The numbers that follow are not calculations or measurements: all are machine-learned estimates of what the specified method would give. Some random noise has been added.

The ML-estimated r²SCAN+rVV10 number for the relaxed work of separation (cost per unit area of detaching the film, with the impurity on the more favourable face) of Ni (111) on VN (110) with Cl at 1/2 monolayer coverage trapped beneath the film (remark: this method has passed no lab check, and failed one on pairs that react) is about 0.82 J/m².
This section concerns a film of Bi (0001) on BaO-terminated BaTiO3 (001) with a sheet density of 9.9e14 P atoms per cm² at the interface (remark: not checked against measurements), whose work of separation (relaxed separated slabs minus the joined interface, per unit area, with the impurity on its preferred side) in ML-estimated r2SCAN meta-GGA is about 0.16 J/m².
The ML-estimated r2SCAN meta-GGA result for the relaxed separation work (lower of the values for leaving the impurity on the film or on the substrate) of the In (101)/NiSi (011) interface after the addition of 6.0 atoms of B per square nanometre (remark: not checked against measurements) is about 0.8 J/m².
ML-estimated HSE06 hybrid DFT | a Cd–Na defect pair (Cd_Ge–Na_Ge) in germanium | binding energy (positive if they attract) (between neutral defects) | about 1.6 eV
As for a Ru-on-Si substitution next to a Pt-on-Ge substitution in zinc-blende GeSi (F-43m, alloy in an ordered configuration), the E_bind (neutral pair from neutral constituents, positive = bound) with ML-estimated HSE06 hybrid DFT comes out at 0.3 eV.
For the pairing energy (neutral defects, energy cost of separating the pair) for Re on a lattice site complexed with Ru on a lattice site in diamond-cubic Ge (Fd-3m), the ML-estimated HSE06 hybrid DFT value is 1.33 eV.
